Rough figures, taken from calculations and perturbed at random.

Estimated energy relative to the main interface site (in place of Si, in the sixth atomic layer of Si0.25Ge0.75) for substitutional Te on Ge or Si sites at the Ge/Si0.25Ge0.75(001) interface (incorporated dose: 1.59x10^14 at/cm2) (remark: the alloy is an ordered stand-in) (approximate r2SCAN): 0.0 eV.
The approximate r2SCAN functional places the energy relative to the main interface site (in place of Si, in the first atomic layer of Si) for substitutional Se on Ge or Si sites at the Si0.75Ge0.25/Si(110) interface (incorporated dose: 1.19x10^14 at/cm2) (remark: the alloy is an ordered stand-in) at about 0.1 eV.
For Cu as an interstitial at the interface of Si0.5Ge0.5 on Si(110) (1.19×10¹⁴ per cm²) (remark: the alloy is an ordered stand-in), the approximate HSE06 energy relative to the main interface site (as an interstitial, in the interior of Si0.5Ge0.5) is about 0.1 eV.
For Cd substituting for Al or Ga at the Al0.5Ga0.5As/GaAs(001) interface (incorporated dose: 1.56x10^14 at/cm2), we find the approximate HSE06 energy relative to the main interface site (in place of Ga, in the fourth atomic layer of GaAs) to be 0.01 eV.
With the approximate r2SCAN functional, the energy relative to the main interface site (in place of Si, in the interior of Si0.5Ge0.5) for substitutional Pb on Ge or Si sites at the Si0.5Ge0.5/Si(111) interface (incorporated dose: 1.95x10^14 at/cm2) (remark: the alloy is an ordered stand-in) works out to 0.07 eV.
Note that the approximate r2SCAN energy relative to the main interface site (as an interstitial, in the interior of Ge) for interstitial bromine at the interface of germanium grown on (111)-oriented silicon (incorporated dose: 1.95x10^14 at/cm2) (remark: another sort of site lies lower) is about -0.06 eV.
Approximate r2SCAN puts the energy relative to the main interface site (in place of As, in the interior of In0.5Al0.5As) for S substituting for As or P at the In0.5Al0.5As/InP(001) interface (incorporated dose: 1.43x10^14 at/cm2) at 0.12 eV.
Note that the approximate HSE06 energy relative to the main interface site (as an interstitial, in the interior of Si) for interstitial bromine at the interface of germanium grown on (110)-oriented silicon (incorporated dose: 1.59x10^14 at/cm2) (remark: another sort of site lies lower) is about 0.26 eV.
Note that the approximate r2SCAN energy relative to the main interface site (in place of Ge, in the first atomic layer of Si0.5Ge0.5) for substitutional Al on Ge or Si sites at the Si0.5Ge0.5/Si(110) interface (incorporated dose: 1.19x10^14 at/cm2) (remark: the alloy is an ordered stand-in) is 0.03 eV.
With exchange and correlation described by approximate HSE06, the energy relative to the main interface site (in place of Ge, in the first atomic layer of Ge) for the GaAs/Ge(110) heterojunction with P replacing an interfacial Ge atom (incorporated dose: 1.46x10^14 at/cm2) is about 0.0 eV.
The entry for the Si-on-Si0.75Ge0.25(001) heterojunction with Zn incorporated on an interfacial Ge or Si lattice site (incorporated dose: 1.66x10^14 at/cm2) (remark: the alloy is an ordered stand-in) records the approximate r2SCAN energy relative to the main interface site (in place of Ge, in the interior of Si0.75Ge0.25) as about 0.04 eV.
In the case of Be substituting for Ga or In at the In0.25Ga0.75As/GaAs(001) interface (incorporated dose: 1.56x10^14 at/cm2), the energy relative to the main interface site (in place of Ga, in the interior of GaAs) from approximate HSE06 is 0.10 eV.
With exchange and correlation described by approximate r2SCAN, the energy relative to the main interface site (in place of Si, in the first atomic layer of Si0.5Ge0.5) for substitutional Zn on Ge or Si sites at the Si0.5Ge0.5/Si(111) interface (incorporated dose: 1.95x10^14 at/cm2) (remark: the alloy is an ordered stand-in) is 0.01 eV.
The approximate HSE06 value of the energy relative to the main interface site (in place of Ga, in the interior of GaAs) for Mg substituting for Al or Ga at the Al0.5Ga0.5As/GaAs(001) interface (incorporated dose: 1.56x10^14 at/cm2) is 0.08 eV.
Method: approximate HSE06; property: energy relative to the main interface site (in place of Sb, in the first atomic layer of GaSb); structure: sulfur occupying the antimony site at the boundary between the InAs layer and the underlying GaSb(001) (incorporated dose: 1.33x10^14 at/cm2); value: -0.01 eV.
When substitutional Al on Ge or Si sites at the Si0.5Ge0.5/Si(110) interface (incorporated dose: 1.19x10^14 at/cm2) (remark: the alloy is an ordered stand-in) is treated with approximate r2SCAN, the energy relative to the main interface site (in place of Si, in the interior of Si) is about 0.30 eV.
The energy relative to the main interface site (in place of Si, in the interior of Si) that approximate HSE06 assigns to P in place of Ge or Si at the interface of Si0.5Ge0.5 on Si(111) (1.95×10¹⁴ per cm²) (remark: the alloy is an ordered stand-in) is 0.0 eV.
At the approximate HSE06 level, the energy relative to the main interface site (in place of In, in the interior of InP) for Sn in place of Al or In at the interface of In0.5Al0.5As on InP(001) (1.43×10¹⁴ per cm²) is about 0.2 eV.
